Estimated by a model fitted to DFT

film of cubic Fe (100) on tetragonal InGaP2 (100) [zincblende (110)] by estimated r2SCAN+rVV10 (remark: this method failed a lab check: work of separation) => ideal work of separation (W_sep) 2.8 J m⁻²